Estimated by a model fitted to DFT

compound  symmetry  system  method  remark  result
ordered Hf₀.₅Zr₀.₅O₂  Pc, no. 7  La-Sb pair (LaHf–SbZr), chemically ordered alloy  estimated HSE06  shallow levels aren't counted  transition level above valence band (0/-2) 4.06 eV
monoclinic gallium oxide  -  C-W pair (CO–WGa)  ML-estimated HSE06  shallow levels aren't counted  transition level above valence band (+6/+5) 1.44 eV
α-Al2O3  R-3c  Si on Al's site next to interstitial C  ML-estimated HSE06  shallow levels aren't counted  transition level above valence band (+2/+1) 3.36 eV
wurtzite aluminum nitride  P6₃mc, no. 186  C-Sc pair (CAl–ScAl)  estimated HSE06  shallow levels aren't counted  transition level above valence band (-1/-3) 4.97 eV
m-hafnium oxide  -  Lu-P pair (LuHf–PHf)  ML-estimated HSE06  shallow levels aren't counted  transition level above valence band (0/-2) 4.28 eV
wurtzite GaN  P63mc  Ge on Ga's site next to N on Ga's site  surrogate HSE06  shallow levels aren't counted  transition level above valence band (+2/+1) 1.19 eV
alpha-quartz SiO2  P3221  As on O's site next to a vacancy of O  surrogate HSE06  shallow levels aren't counted  transition level above valence band (+4/+3) 0.04 eV
4H-silicon carbide  P6₃mc, no. 186  C vacancy defect next to an interstitial vanadium atom  ML-predicted HSE06  shallow levels aren't counted  transition level above valence band (+3/+2) 0.43 eV
cubic Y₂O₃  Ia3̄, No. 206  substitutional Mn on the Y site complexed with a vacant Y site  estimated HSE06  shallow levels aren't counted  transition level above valence band (+1/0) 1.6 eV